Machine-learning estimates for known or invented materials (not calculations)

crystal & space group & method & remark & result \\
\hline
Bi$_{4}$O$_{5}$S & Cm & ML-r2SCAN+rVV10 and r2SCAN & - & maximum longitudinal piezoelectric modulus e 2.2 C/m² \\
HgAl$_{4}$As$_{4}$S & R3m & ML-r²SCAN & - & zero-point energy 42 meV per atom \\
Sr$_{3}$ScCo$_{4}$ & P4/mmm & ML-r²SCAN & - & interband ε$_{2}$ at 1 eV 21 \\
PIrO4 & Cmmm & ML-r2SCAN+U & - & energetic preference for ferromagnetism over the lowest-lying alternative ordering -9 meV per magnetic atom \\
Sr$_{4}$GeP$_{4}$ & P-43n & ML-r2SCAN+rVV10 & - & estimated band gap volume deformation potential 1.2 eV \\
Cu$_{3}$GePt$_{2}$ & P4/mmm & ML-r²SCAN & - & shear sound velocity 1.9 km s⁻¹ \\
Zn$_{12}$Ga$_{9}$Fe$_{3}$Ag$_{2}$Pd$_{2}$ & Pca2$_{1}$ & ML-r²SCAN & probably metallic, and in good metals electrons carry most of the heat & minimum lattice thermal conductivity 0.8 W m-1 K-1 \\
Tl2Ba2CuO6 & C2/m & ML-r²SCAN & - & absolute spin polarisation at the Fermi level 7 % \\